Estimates for ideal, clean interfaces

ML-r2SCAN+rVV10 predicts that tetragonal CuAl₂(110)/rhombohedral Ga₂O₃(011̄2) (remark: this method failed a lab check: work of separation) has an ideal work of separation (W_sep) of 2.08 J m⁻².
ML-r2SCAN+rVV10 gives orthorhombic YGe(001)/orthorhombic BaCO₃(100) (remark: this method failed a lab check: work of separation) an ideal work of separation (W_sep) of 0.86 J m⁻².